Estimated by a model fitted to DFT

ML-predicted r²SCAN+rVV10 predicts that a Pm-3n Cr$_{3}$Si(100)/P4mm BaTiO$_{3}$(100) junction (remark: this method failed a lab check: work of separation) has a work of interfacial separation of 2.26 J/m^2. ML-predicted r²SCAN+rVV10 gives a Fm-3m ThP(100)/Pnma Sb$_{2}$S$_{3}$(100) junction (remark: this method failed a lab check: work of separation) a work of interfacial separation of 0.98 J/m^2.